Machine-learning estimates, not calculations

| Formula | Theory | Remark | Work of separation [J/m²] |
|---|---|---|---|
| cubic ZrIr₃ (100)/L12 NbIr₃ (110) junction | ML-r²SCAN+rVV10 | - | 6.09 |
| I4/mmm Pt2Si(100) on C2/m Al2O3(100) | ML-r²SCAN+rVV10 | this method failed a lab check: work of separation | 0.47 |